# Approximate values from a learned model (not simulated directly)

Calculations on B₁₄Ge₁₂Ni₁₂Si₇ in C2/m with ML-DFT-r2SCAN yield a vibrational free energy at 200 K of 53.4 meV atom⁻¹.

With ML-r²SCAN+rVV10, we obtain for nickel diselenite in C2/c a vibrational free energy at 200 K of 55.1 meV atom⁻¹.

With ML-DFT-r2SCAN, we obtain for Cs₃F₇Sn in P4/mbm a vibrational free energy at 200 K of 6.1 meV atom⁻¹.

With ML-DFT-r2SCAN, we obtain for SrLu2O4 in Pnma a vibrational free energy at 200 K of 39.0 meV atom⁻¹.

With ML-DFT-r2SCAN, we obtain for Fe₁₂Y in I4/mmm a vibrational free energy at 200 K of 19.3 meV atom⁻¹.

Calculations on CTaV₂ in I4/mmm with ML-DFT-r2SCAN yield a vibrational free energy at 200 K of 46.1 meV atom⁻¹.

With ML-r²SCAN+rVV10, we obtain for C₈H₁₀CuN₁₂ in P-1 a vibrational free energy at 200 K of 183.7 meV atom⁻¹.

With ML-DFT-r2SCAN, we obtain for Ba₂Ge₃Hf₂O₁₂ in P2₁2₁2₁ a vibrational free energy at 200 K of 52.4 meV atom⁻¹.